Machine-learning estimates for materials that may not exist (not first-principles results).

Task: estimate the ML-r2SCAN+rVV10 result for Ti8H10Br2MnN4O2 (C2/c).
Answer: largest gap in the vibrational density of states (VDOS) 1122 1/cm

Task: estimate the ML-r2SCAN+rVV10 result for AgLuTe$_{2}$ (P$\bar{4}$2$_{1}$m).
Answer: largest gap in the vibrational density of states (VDOS) 1 1/cm

Task: estimate the ML-DFT (r2SCAN) result for Mg2AlGeP (P21/m).
Answer: largest gap in the vibrational density of states (VDOS) 5 1/cm

Task: estimate the ML-DFT (r2SCAN) result for FeMgSe$_{2}$O$_{6}$ (C2/m).
Answer: largest gap in the vibrational density of states (VDOS) 82 1/cm